Q: What does an ML model of a dielectric-dependent hybrid + SOC give for Sr0.5Pb0.5HfO3/Ba0.5Pb0.5HfO3 on SrTiO3(001) (remark: this method failed a lab check)?
A: The conduction band discontinuity ΔEc (positive if higher in Ba0.5Pb0.5HfO3) is -0.39 eV.

Q: What does an ML model of a dielectric-dependent hybrid + SOC give for the β-Al0.5In0.25Ga1.25O3/β-AlGaO3 interface on a (010) β-Al0.75Ga1.25O3 substrate (remark: this method failed a lab check)?
A: The conduction band discontinuity ΔEc (positive if higher in β-AlGaO3) is 0.95 eV.

Task: estimate the ML model of a dielectric-dependent hybrid + SOC result for the LaScO3/YxBi1−xScO3 (x = 0.5) interface on a (001) SrTiO3 substrate (remark: this method failed a lab check).
Answer: conduction band discontinuity ΔEc (positive if higher in Y0.5Bi0.5ScO3) -1.13 eV

Q: What does an ML model of a dielectric-dependent hybrid + SOC give for the β-AlGaO3/β-(InxGa1−x)2O3 (x = 0.125) interface on a (001) β-AlGaO3 substrate (remark: this method failed a lab check)?
A: The conduction band discontinuity ΔEc (positive if higher in β-In0.25Ga1.75O3) is -1.23 eV.

Task: estimate the ML model of a dielectric-dependent hybrid + SOC result for β-Al1.25Ga0.75O3/β-Al0.75In0.25GaO3 on β-Al0.75Ga1.25O3(−201) (remark: this method failed a lab check).
Answer: conduction band discontinuity ΔEc (positive if higher in β-Al0.75In0.25GaO3) -0.58 eV

Q: What does an ML model of a dielectric-dependent hybrid + SOC give for SrSnO3/NaTa0.25Sb0.75O3 on KNbO3(001) (remark: this method failed a lab check)?
A: The conduction band discontinuity ΔEc (positive if higher in NaTa0.25Sb0.75O3) is -0.73 eV.

Q: What does an ML model of a dielectric-dependent hybrid + SOC give for the NaTaxSb1−xO3 (x = 0.5)/BiScO3 interface on a (001) SrHf0.5Ti0.5O3 substrate (remark: this method failed a lab check)?
A: The conduction band discontinuity ΔEc (positive if higher in BiScO3) is -0.09 eV.

Q: What does an ML model of a dielectric-dependent hybrid + SOC give for the KTaxNb1−xO3 (x = 0.75)/LaxBi1−xScO3 (x = 0.5) interface on a (001) K0.5Ag0.5TaO3 substrate (remark: this method failed a lab check)?
A: The conduction band discontinuity ΔEc (positive if higher in La0.5Bi0.5ScO3) is 1.28 eV.

Q: What does an ML model of a dielectric-dependent hybrid + SOC give for the SrSnxTi1−xO3 (x = 0.25)/SrHfxSn1−xO3 (x = 0.25) interface on a (001) GdScO3 substrate (remark: this method failed a lab check)?
A: The conduction band discontinuity ΔEc (positive if higher in SrHf0.25Sn0.75O3) is 1.10 eV.

Q: What does an ML model of a dielectric-dependent hybrid + SOC give for the K0.5Na0.5Ta0.75Sb0.25O3/CaSnO3 interface on a (001) AgNbO3 substrate (remark: this method failed a lab check)?
A: The conduction band discontinuity ΔEc (positive if higher in CaSnO3) is 0.37 eV.

Q: What does an ML model of a dielectric-dependent hybrid + SOC give for β-Ga2O3/β-Al1.25In0.5Ga0.25O3 on β-Al0.5Ga1.5O3(001) (remark: this method failed a lab check)?
A: The conduction band discontinuity ΔEc (positive if higher in β-Al1.25In0.5Ga0.25O3) is 0.40 eV.

Q: What does an ML model of a dielectric-dependent hybrid + SOC give for the PbHfxSn1−xO3 (x = 0.25)/BaSnxGe1−xO3 (x = 0.5) interface on a (001) NdScO3 substrate (remark: this method failed a lab check)?
A: The conduction band discontinuity ΔEc (positive if higher in BaSn0.5Ge0.5O3) is -2.23 eV.